Estimates, from a fitted model

# ML-estimated hardness [GPa]; ML-estimated bulk modulus K [GPa]; ML-estimated thermal conductivity [W/(m K)]; ML-estimated enthalpy of formation ΔH_f [eV/at.]
Ga15Bi: 2.17 58 24.2 -0.03
LaSn2Ge: 1.38 58 19.7 -0.61
Sn4Cu3SrO12: 11.8 196 4.31 -1.8
K2Se3Pd2: 1.41 26.7 1.42 -0.8
Sr3Cu1.7Ni0.3O5: 6.5 111 2.32 -2.2
Ta0.96Re0.04: 2.31 208 35.5 -0.04
Re2O: 13.5 340 28.9 -0.51
CGd2Ge7O28Sc6: 8.1 150 2.86 -2.9